None of the values below was calculated or measured; each is a machine-learned estimate of what the named method would yield. Some random noise has been added.

ML-estimated r2SCAN | substitutional indium at the interface of CuSe2 (relaxed from COD 4105298) on Si (001) (remark: an idealized interface) | bulk-to-interface transfer energy (dopant energy at the best interface site minus that in the semiconductor) | -2.1 eV
The table lists the ML-estimated HSE06 binding energy of the complex for neutral pair from neutral constituents (energy released on pairing) for a complex of a substitutional Cu impurity at the Ga site and Na at an interstitial site in wurtzite gallium nitride (P63mc, #186) as 3.67 eV.
Result for a Sc interstitial defect neighboring P replacing Si in zinc-blende SiGe (ordered alloy), ML-estimated HSE06 level, complex binding energy for neutral pair from neutral constituents (positive means attraction): about 0.7 eV.
For the Sr–vacancy complex (Sr<sub>Hf</sub>–V<sub>Hf</sub>) in HfZrO<sub>4</sub> (HZO) (Pc, alloy with ordered site occupancy), the binding energy (positive if they attract) (between neutral defects) at the ML-estimated HSE06 level of theory is 0.47 eV.
For Ta_Si–Ba_Ge in zinc-blende Si0.5Ge0.5 (F-43m, #216, ordered arrangement of the alloy atoms), the binding energy for neutral defects (energy released on pairing) at the ML-estimated HSE06 level of theory is 3.1 eV.
What does ML-estimated r2SCAN give for the energy of segregation (dopant at the optimal interface site minus dopant in the semiconductor) of an interstitial aluminum atom at the buried interface of ScRh3-covered Si (001) (remark: an idealized interface)? about -2.83 eV.
The interface segregation energy (referenced to the dopant inside the semiconductor, negative if the best interface site attracts it) obtained with ML-estimated r2SCAN for palladium at an interstitial site where Ni2Ga3 meets Si (001) (remark: an idealized interface) is -2.0 eV.
The short answer is that the ML-estimated HSE06 binding energy Eb for neutral defects (isolated defects minus complex) for the W_i–Mo_Ge pair in Ge is 2.7 eV.
Based on ML-estimated r2SCAN, the bulk-to-interface segregation energy for substitutional indium at the plane of contact between ScCo (relaxed from COD 1523971) and Si (110) (remark: an idealized interface) is estimated at -1.4 eV.
Evaluating the relaxed separation work (lower of the values for leaving the impurity on the film or on the substrate) for Pt (111) on PdCoO2 (01-12) (delafossite structure) with 6.8 aluminum atoms per square nanometre trapped beneath the film (remark: not checked against measurements) with ML-estimated r2SCAN gives 2.0 J m-2.
Method: ML-estimated HSE06; property: E$_{b}$ (positive = bound) for neutral pair from neutral constituents; structure: the complex formed by a Sb-on-Al substitution and a Na-on-Al substitution in theta-Al$_{2}$O$_{3}$; value: about 7.71 eV.
For the interfacial dopant segregation energy of cobalt at an interstitial site at the Si (110) face beneath a layer of YZn (relaxed from COD 1541248) (remark: an idealized interface), ML-estimated r2SCAN yields -1.97 eV.
The short answer is that the ML-estimated r2SCAN work of separation for the Pt (111)/MgAl2O4 (001) (spinel structure) boundary decorated with hydrogen at 1.33 monolayer coverage (remark: not checked against measurements) is 0.3 J m-2.
Modelling a complex of interstitial Fe and a substitutional Zn dopant in diamond cubic silicon (Fd-3m) with ML-estimated HSE06, one finds that the E_bind (neutral defects, isolated defects minus complex) is about 1.60 eV.
Here the binding energy (positive if they attract) (between neutral defects) for a vacancy–yttrium defect pair (V$_{\mathrm{O}}$–Y$_{\mathrm{Sn}}$) in α-SnO is given by ML-estimated HSE06 as 0.34 eV.
When the Co_i defect at the plane of contact between Os (hcp) and Si (111) (remark: an idealized interface) is treated with ML-estimated r2SCAN, the interfacial dopant segregation energy is -2.72 eV.
In ML-estimated HSE06, the pairing energy (> 0 is attractive) for neutral pair from neutral constituents associated with a pair made of silver incorporated on the magnesium sublattice and chromium incorporated on the magnesium sublattice (Ag<sub>Mg</sub>–Cr<sub>Mg</sub>) in Mg1 O1 (Fm-3m, #225) is 4.96 eV.
For aluminum substituting for Si at the TaC/Si (110) interface (remark: an idealized interface), ML-estimated r2SCAN gives the best-site segregation energy (interface minus semiconductor interior) as -1.2 eV.
